# A fitted model's guesses for materials that may not exist (not simulated directly)

Q: What does ML-r2SCAN give for AlB2-type yttrium disilicide?
A: The intraband plasma frequency is 7.2 eV.

Task: estimate the ML-r2SCAN result for tetragonal PdRuMoO6 (palladium ruthenium molybdenum oxide) (P4_2nm).
Answer: intraband plasma frequency 0.8 eV

Q: What does ML-r2SCAN give for tetragonal Zr6CrCo2Si4 (zirconium chromium cobalt silicide) (I4/mmm)?
A: The intraband plasma frequency is 2.3 eV.

Q: What does ML-r2SCAN give for tetragonal LaMnIrGe2 (lanthanum manganese iridium germanide) (I-4m2)?
A: The intraband plasma frequency is 2.1 eV.